Machine-learning estimates, not calculations

Fm-3m Co2FeAl(110) on Fm-3m Co2MnGa(110)
functional: ML-predicted r²SCAN+rVV10
work of separation: 5.6 J/m²

P6/mmm ScB$_{2}$(11$\bar{2}$0)/Pnma Co$_{2}$Si(100) stack
functional: ML-predicted r²SCAN+rVV10
work of separation: 4.6 J/m²

Pm$\bar{3}$n Nb$_{3}$Sn(110)/P6$_{3}$/mmc Ti$_{2}$GaC(10$\bar{1}$0) stack
functional: ML-predicted r²SCAN+rVV10
work of separation: 3.5 J/m²

Pnma IrSi(011)/Pna2$_{1}$ CdP$_{2}$(100) stack
functional: ML-predicted r²SCAN+rVV10
remark: this method failed a lab check: work of separation
work of separation: 1.5 J/m²

Pm$\bar{3}$m SrMnO$_{3}$(100)/P$\bar{4}$3m Cu$_{3}$VSe$_{4}$(100) stack
functional: ML-predicted r²SCAN+rVV10
work of separation: 1.2 J/m²

Pm-3m ScPd3(111) on P63/mmc Sm(0001)
functional: ML-predicted r²SCAN+rVV10
work of separation: 3.1 J/m²

Ce(001)–TaB(111) interface
functional: ML-predicted r²SCAN+rVV10
remark: this method has passed no lab check, and failed one on pairs that react
work of separation: 3.4 J/m²

I4/mmm MoSi$_{2}$(101)/P4$_{1}$2$_{1}$2 SiO$_{2}$(101) stack
functional: ML-predicted r²SCAN+rVV10
remark: this method failed a lab check: work of separation
work of separation: 2.3 J/m²

P4/nmm CaHCl(001)/Ibam Na$_{3}$AgO$_{2}$(001) stack
functional: ML-predicted r²SCAN+rVV10
work of separation: 0.2 J/m²

Fm$\bar{3}$m Li$_{2}$S(110)/Fm$\bar{3}$m CrN(100) stack
functional: ML-predicted r²SCAN+rVV10
work of separation: 1 J/m²

I4/mcm Ta$_{2}$Ni(211)/C2/m TaAs$_{2}$(20$\bar{1}$) stack
functional: ML-predicted r²SCAN+rVV10
work of separation: 3.6 J/m²

I41md NbAs(001) on Fd-3m ZnAl2S4(110)
functional: ML-predicted r²SCAN+rVV10
remark: this method failed a lab check: work of separation
work of separation: 2.3 J/m²

Pmn2$_{1}$ Ag$_{3}$PS$_{4}$(100)/P4$_{2}$/ncm AuBr(001) stack
functional: ML-predicted r²SCAN+rVV10
work of separation: 0.2 J/m²

F$\bar{4}$3m TiPtGe(110)/F$\bar{4}$3m GaAs(110) stack
functional: ML-predicted r²SCAN+rVV10
work of separation: 2.4 J/m²

Pm$\bar{3}$m NdZn(110)/Pnma Ca$_{2}$SiO$_{4}$(010) stack
functional: ML-predicted r²SCAN+rVV10
remark: this method failed a lab check: work of separation
work of separation: 1.3 J/m²

Fm$\bar{3}$m NbC(100)/R$\bar{3}$m Ti$_{8}$C$_{5}$(01$\bar{1}$2) stack
functional: ML-predicted r²SCAN+rVV10
work of separation: 4.2 J/m²

R$\bar{3}$m PtCoO$_{2}$(0001)/I4/mcm TlSe(100) stack
functional: ML-predicted r²SCAN+rVV10
remark: this method failed a lab check: work of separation
work of separation: 2.6 J/m²

Cmcm Zr$_{3}$AlN(001)/R$\bar{3}$m RbTmO$_{2}$(0001) stack
functional: ML-predicted r²SCAN+rVV10
remark: this method failed a lab check: work of separation
work of separation: 0.4 J/m²

Cmcm SrSn(001)/P6$_{3}$cm GdInO$_{3}$(10$\bar{1}$0) stack
functional: ML-predicted r²SCAN+rVV10
remark: this method failed a lab check: work of separation
work of separation: 1.1 J/m²

P6/mmm CoSn(10$\bar{1}$0)/I4/mmm Mn$_{2}$Au(001) stack
functional: ML-predicted r²SCAN+rVV10
work of separation: 3.2 J/m²

Fm-3m Ag(111) on Pm-3m VTc(111)
functional: ML-predicted r²SCAN+rVV10
work of separation: 2.7 J/m²

I4/mmm Gd$_{2}$BiO$_{2}$(001)/Fm$\bar{3}$m Cu(100) stack
functional: ML-predicted r²SCAN+rVV10
work of separation: 2.2 J/m²

Pm$\bar{3}$m PrMg(110)/I$\bar{4}$ Zr$_{3}$Te(110) stack
functional: ML-predicted r²SCAN+rVV10
work of separation: 2.3 J/m²

CuPd(110) on WO3(001) (monoclinic tungsten trioxide structure)
functional: ML-predicted r²SCAN+rVV10
remark: this method failed a lab check: a work of adhesion's change between two substrates
work of separation: 0.7 J/m²